Surrogate-model predictions

Formula	Space group	System	Theory	Result
alpha-Al2O3	R-3c, #167	complex of interstitial hydrogen and tin on the aluminum site (H_i–Sn_Al)	estimated HSE06	binding energy (positive if they attract) (Sn_Al(-1) + H_i(-1) → Sn_Al–H_i(-2)) 0.3 eV
monoclinic HfO2	-	complex of fluorine on the oxygen site and beryllium on the hafnium site (FO–BeHf)	ML-estimated HSE06	binding energy (positive if they attract) (Be_Hf(0) + F_O(+1) → Be_Hf–F_O(+1)) 0.64 eV
4H-SiC	P63mc	B on C's site next to Pd on C's site	ML-predicted HSE06	binding energy (positive if they attract) (between neutral defects) 1.6 eV
Si-I	-	complex of interstitial cobalt and platinum at a substitutional site (Co_i–Pt_Si)	ML-HSE06	binding energy (positive if they attract) (Fermi level at mid-gap) 0.72 eV
rutile (TiO2)	-	complex of antimony on the titanium site and gallium on the titanium site (SbTi–GaTi)	ML-HSE06	binding energy (positive if they attract) (Ga_Ti(0) + Sb_Ti(+1) → Ga_Ti–Sb_Ti(+1)) 0.05 eV
hexagonal GeO2	-	complex of titanium on the germanium site and silicon on the oxygen site (TiGe–SiO)	estimated HSE06	binding energy (positive if they attract) (Si_O(+2) + Ti_Ge(0) → Si_O–Ti_Ge(+2)) 0.86 eV